Estimates, from a fitted model

Columns: ML-estimated elastic stiffness c_11 [GPa]; ML-estimated melting point [K]; ML-estimated ΔH_f [eV per atom]; ML-estimated Debye temperature [K]; ML-estimated bulk modulus K [GPa]
In3AsON4 = 203, 1500, -0.27, 390, 130
Na0.7029Li0.0071CoO2 = 206, 1300, -1.47, 420, 90
Be2Al2S5 = 143, 1400, -1.28, 500, 80
Mn3YRh3 = 202, 1600, -0.45, 320, 140
InSbS4 = 48.0, 900, -0.40, 210, 27
Mg4Ga2Sb2Tc2O19 = 166, 1400, -2.09, 480, 100
Cs2SBr6 = 18.6, 810, -1.01, 120, 13
LiTc0.97Bi0.03O4 = 51, 760, -1.70, 300, 29
Zr0.4Sc0.6Al3 = 193, 1700, -0.51, 580, 90
Se4PBi = 58, 870, -0.21, 160, 29
ZnIr (Pm-3m) = 304, 1700, -0.23, 330, 220
AlSn = 88, 630, 0.01, 270, 56
SrIBr = 43.9, 940, -2.24, 160, 25
MoRu3 = 490, 2300, -0.06, 480, 290
Cu2SiO4 = 266, 1500, -1.79, 480, 100
Fe0.6Ni0.4F2 (P42/mnm, tetragonal) = 130, 1300, -2.43, 430, 100
PIr3 = 474, 1900, -0.31, 300, 310
NdFeCo3Ga = 160, 1400, -0.27, 300, 120